RbCsUO4 (I4mm, #107); ML-r2SCAN; electron density of states mass: 33 m_e
MgIr3B (P-62m); ML-r2SCAN; Debye temperature: 383 K